ML estimates for known or invented materials:

ML-r2SCAN with HSE06's shift run on amorphous Si71Ga29 oxide (remark: a learned potential made the glass; this method failed a lab check) finished: index of refraction at 633 nm = 1.541